Mo(110) on ZrO2(001) (baddeleyite structure)
functional: ML-r2SCAN+rVV10
remark: this method failed a lab check
work of interfacial separation per unit area: 2.2 J/m²

amorphous Sb44Se56
functional: ML-r2SCAN+rVV10
remark: a learned potential made the glass
density ρ: 5.3 g/cm³

interface between LaGa<sub>2</sub> and diamond (001)
functional: ML-r²SCAN
interfacial energy σ: 4.1 J/m²

melt-quenched amorphous HfPLiO<sub>x</sub> (Hf:P:Li = 83:10:7)
functional: ML-r2SCAN+rVV10
remark: a learned potential made the glass
elastic modulus: 131 GPa

ZrO<sub>2</sub> with a Nb<sub>3</sub>Sb overlayer, with 4.5 interfacial O atoms per nm²
functional: ML-r²SCAN
remark: a learned potential made the glass
unrelaxed interfacial separation energy per unit area: 2.9 J/m²

orthorhombic Ba2 N3 P1 [Cmce]
functional: ML-HSE06
optical permittivity ε<sub>opt</sub>: 5.0

AgLaOS (001) with a Cr<sub>2</sub>AlC (0001) overlayer, coincidence cell 2
functional: ML-r2SCAN+rVV10 with HSE06 band edges
remark: this method failed a lab check
n-type barrier height: 1.1 eV

scheelite-structured CaWO<sub>4</sub> (001)–Tl (0001) interface
functional: ML-r2SCAN+rVV10 with HSE06 band edges
n-type barrier height: 0.8 eV

Pd2B on InAs(110)
functional: ML-r2SCAN with HSE06 band edges
remark: this method failed a lab check
n-type barrier height: -0.4 eV

C9H14N2O2S [P-1]
functional: ML-r2SCAN+rVV10
formation enthalpy: -0.2 eV atom⁻¹

film of SrCN<sub>2</sub> (11-20) on ScAuSn (110)
functional: ML-r2SCAN+rVV10 with HSE06 band edges
valence band step from ScAuSn to SrCN<sub>2</sub>: -3.1 eV

MoO<sub>3</sub> (100)/monoclinic Ga<sub>2</sub>O<sub>3</sub> (100), coincidence cell 2
functional: ML-r2SCAN+rVV10
remark: this method failed a lab check
interface separation energy: 0.3 J/m²

melt-quenched amorphous Ga<sub>0.56</sub>Sc<sub>0.37</sub>Ti<sub>0.07</sub>O<sub>x</sub>
functional: ML-r²SCAN
remark: a learned potential made the glass
energy of formation per atom: -2.8 eV atom⁻¹

rhombohedral Gd6 O12 Te1 [R-3], neutral Te vacancy (V<sub>Te</sub>), Te-rich limit
functional: ML-r²SCAN
defect formation energy: 11.4 eV

Mg2ZnS3 [Cc], Cu on Mg's site
functional: ML-r2SCAN with HSE06 band edges
remark: further charges may be stable
acceptor level (-1/0) above E<sub>v</sub>: 1.9 eV

rock salt-structured SrO (110)–TiN (001) interface
functional: ML-r2SCAN+rVV10
remark: this method failed a lab check
work of interfacial separation per unit area: 1.2 J/m²